Machine-learning estimates for possibly hypothetical materials

According to ML-r²SCAN, the (102) surface of TiPd2Ag in P4/mmm has an electron work function of 4.55 eV.
According to ML-r²SCAN, the (40-1) face of samarium silver fluoride (SmAgF4) in Cm has a surface energy per unit area of 0.57 J/m2.
According to ML-r2SCAN+rVV10, cubic Au(110)/cubic Ir(100), fit 2 (remark: this method failed a lab check) has a work of separation per unit area of 3.54 J/m2.
At the ML-r²SCAN level, the (201) Be12SiB6 surface in P1 shows a surface energy per unit area of 1.57 J/m2.
According to ML-r²SCAN, VMo4S2N in P-1 has a G of 93 GPa.
At the ML-r²SCAN level, sodium hafnium platinum oxide (Na4HfPtO6) in Cm (remark: without LO-TO splitting) shows an ω_max(Γ) of 628 1/cm.
At the ML-r2SCAN with HSE06 band edges level, Cl on O's site in ZnSnO3 in R-3 (remark: further charges may be stable) shows a trap level E_t − E_v (0/+) of 3.34 eV.
At the ML-r²SCAN level, beryllium zirconium nitride (BeZr3N4) in P63/mmc shows a bulk resistivity at room temperature of 73 μΩ-cm.
According to ML-r²SCAN, the (10-1) ordered ZnGeSb0.5P1.5 surface in C2 has a surface energy per unit area of 0.77 J/m2.
At the ML-r²SCAN level, tantalum platinum silicide (Ta4PtSi2) in Cmcm shows a plasma frequency of 2.95 eV.
According to ML-r2SCAN+rVV10 with HSE06 band edges, a cubic Mo(111) contact to monoclinic HfZrO4(001) [ferroelectric hafnia (100)], fit 3 (remark: this method failed a lab check) has an n-type Schottky barrier height of 1.52 eV.
According to ML-r²SCAN, the (20-3) intermetallic Ni4IrSn surface in C2/m has a surface energy per unit area of 1.69 J/m2.